Estimated by a model fitted to DFT

Calculations on the BaMoO4(001) [I41/a]/K2PtS2(001) [Immm] interface with ML-r²SCAN+rVV10 yield an interface separation energy of 0.3 J m⁻². Calculations on the CuAl2(110) [I4/mcm]/Fe3Al(110) [Fm-3m] interface with ML-r²SCAN+rVV10 yield an interface separation energy of 3.1 J m⁻². Calculations on the Cs2S(001) [Pnma]/BiOBr(001) [P4/nmm] interface with ML-r²SCAN+rVV10 yield an interface separation energy of 0.3 J m⁻². With ML-r²SCAN+rVV10, we obtain for Fd-3m Si(100) on Fm-3m LiI(100) an interface separation energy of 0.5 J m⁻². Calculations on the Be(0001) [P63/mmc]/PtIn2(111) [Fm-3m] interface with ML-r²SCAN+rVV10 yield an interface separation energy of 1.7 J m⁻². With ML-r²SCAN+rVV10, we obtain for P213 PdGa(110) on Cmc21 Sr2Nb2O7(010) (remark: this method failed a lab check: work of separation) an interface separation energy of 0.9 J m⁻². Calculations on the Ni3B(010) [Pnma]/NiB(111) [Cmcm] interface with ML-r²SCAN+rVV10 yield an interface separation energy of 4.8 J m⁻². Calculations on the TaAs2(20-1) [C2/m]/CaMg2N2(0001) [P-3m1] interface with ML-r²SCAN+rVV10 (remark: this method failed a lab check: work of separation) yield an interface separation energy of 1 J m⁻². With ML-r²SCAN+rVV10, we obtain for the CoSn2(110) [I4/mcm]/BaPd(010) [Cmcm] interface an interface separation energy of 1.6 J m⁻². With ML-r²SCAN+rVV10, we obtain for the TaB2(10-11) [P6/mmm]/HoNiSb(110) [F-43m] interface (remark: this method failed a lab check: work of separation) an interface separation energy of 2.3 J m⁻². Calculations on the TiGa3(112) [I4/mmm]/In6S7(001) [P21/m] interface with ML-r²SCAN+rVV10 (remark: this method failed a lab check: work of separation) yield an interface separation energy of 1 J m⁻². With ML-r²SCAN+rVV10, we obtain for the Co2MnGa(111) [Fm-3m]/Na3Sb(10-10) [P63/mmc] interface (remark: this method failed a lab check: work of separation) an interface separation energy of 1.3 J m⁻².